Surrogate-model predictions for real and hypothetical materials (not first-principles results):

Calculations on the (116) surface of BaZnAlSi2 [I-4m2] with an ML model of the study of adsorption in HSE06+D4 (starting from r2SCAN's structures) yield a H adsorption energy (HSE06+D4) of -0.51 eV.
With ML-r2SCAN meta-GGA, we obtain for Ca6Fe2In [Immm] a formation energy from the elements of 0.00 eV atom⁻¹.